# Machine-learning estimates

compound  symmetry  method  estimated band gap Eg [eV]
Mn2Te4PtO  P63/m  ML-HSE06  0.00
Ni11Fe2Se14  Pmma  ML-HSE06  0.00
Li3W2N5  I41  ML-HSE06  2.89
AgBiTl4S8  R3m  ML-HSE06  0.08
GaCr5Bi8  F-43m  ML-HSE06  0.00
Sc3Cd2Cu3Ag6HgSe12  Cc  ML-HSE06  1.35
P4N3Cl11  R3  ML-HSE06  4.63
Tl4Ce3YS8  R-3m  ML-DD-r²SCANH with spin-orbit coupling  2.51